Machine-learning estimates, not calculations

Q: What does ML-estimated r2SCAN give for interstitial Ta with charge +1 in SiC (4H)?
A: The activation energy for migration is 2.41 eV.

Q: What does ML-estimated r2SCAN give for Se interstitial in the +1 charge state in β-Si3N4?
A: The kinetic barrier to long-range diffusion is 0.4 eV.